These calculated values have been blurred a little, so none is exact.

The predicted segregation energy (from the interior of Al0.5Ga0.5As) for Sc substituting for Al or Ga at the Al0.5Ga0.5As/GaAs(001) interface (at a coverage of 1.56 × 10¹⁴ atoms cm⁻²), using approximate HSE06, is about -0.01 eV.
Within the approximate r2SCAN+rVV10 with HSE06 band edges approximation, the hole barrier from the lower sheet into the upper for an In2Se3-tet/ZrS3 van der Waals heterostructure (remark: this method failed a lab check: barrier for holes) takes the value about -1.5 eV.
Evaluating the transition level above valence band (-3/-4) for Be on Ga's site next to a vacancy of Ga in beta-Ga2O3 (C2/m) (remark: Be_Ga–v_Ga(-4) may not be converged; Be_Ga–v_Ga can rearrange into a lower defect) with approximate HSE06 gives 2.25 eV.
For a system consisting of an YTaO4(010) [P2/c]/BaCu2S2(100) [Pnma] stack, the approximate r2SCAN+rVV10 with HSE06 band edges valence offset (film less substrate) is about -3.59 eV.
In the case of migration of the Pd interstitial in corundum Al2O3 (R-3c, +2 charge state, unpaired electrons: 2) (remark: If the spin changes on the way, to 0 unpaired electrons, the barrier in r2SCAN could be as low as 2.42 eV; If the spin changes on the way, to 0 unpaired electrons, the barrier in HSE06 could be as low as 2.41 eV), the migration barrier (in all three dimensions) from approximate HSE06 is about 3.09 eV.
Note on migration of the Ag interstitial in rutile GeO2 (P4_2/mnm, +2 charge state, unpaired electrons: 1): upper bound on the migration barrier (in all three dimensions) with approximate r2SCAN is 1.7 eV.
As for migration of the Pt interstitial in corundum Al2O3 (R-3c, neutral) (remark: r2SCAN's barrier changed by +0.32 eV from the smaller supercell to the larger, so it may not be converged in the cell's size), the migration barrier (in all three dimensions) with approximate HSE06 comes out at 1.2 eV.
The approximate PBE0 prediction for the transition level above valence band (-3/-4) of a complex of a Si dopant on a Ge site and a vacancy on the Ge sublattice in argutite (GeO2) (remark: Si_Ge–v_Ge(-4) may not be converged; Si_Ge–v_Ge can rearrange into a lower defect) is about 2.62 eV.
Evaluating the shift of the electron barrier for a substitutional sulfur dopant at the amorphous-Ti0.50Si0.50-on-Si contact (wide sample 3, atomic layer 1, Si site 7, neighbouring atoms: 5 Ti and 2 Si) with approximate HSE06+SOC gives about 0.1 eV.
Question: For Si0.40625Ge0.53125Sn0.0625/Ge0.96875Sn0.03125 on Si0.0625Ge0.9375(001), what is the electron barrier from the first layer into the second in approximate HSE06+SOC? Answer: -0.1 eV.
The entry for a substitutional Zn impurity (Ge or Si site) at the Si0.5Ge0.5-on-Si(001) interface (at a coverage of 1.69 × 10¹⁴ atoms cm⁻²) (remark: the alloy is an ordered stand-in) records the approximate HSE06 segregation energy (from the interior of Si0.5Ge0.5) as 0.0 eV.
The predicted hole barrier from the first layer into the second for the InP/In0.25Al0.6875Ga0.0625As heterojunction on a (001) InP substrate, using approximate HSE06+SOC, is -0.02 eV.
Based on approximate r2SCAN with HSE06 band edges, the hole barrier for Y2In on GaN(000-1) (remark: this method failed its lab check) is estimated at 3.53 eV.
Property: electron barrier from the lower sheet into the upper; system: a BiOI/SnSe2 van der Waals heterostructure; approximate r2SCAN+rVV10 with HSE06 band edges value: 0.4 eV.
For reference, the approximate HSE06 migration barrier (within the (0 0 1) plane) for migration of the C interstitial in bulk 2H-MoS2 (P6_3/mmc, neutral) is about 2.7 eV.
Our approximate r2SCAN estimate of the energy relative to the main interface site (as an interstitial, in the interface) for O_i at the GaAs/Ge(001) heterointerface (at a coverage of 1.55 × 10¹⁴ atoms cm⁻²) (remark: a nearly equal site gives another shift) is 0.06 eV.
Within the approximate HSE06 approximation, the binding energy (positive if they attract) (between neutral defects) for a complex of an As dopant on a N site and a Ca dopant on a Ga site in GaN (remark: As_N–Ca_Ga can rearrange into a lower defect) takes the value -0.2 eV.
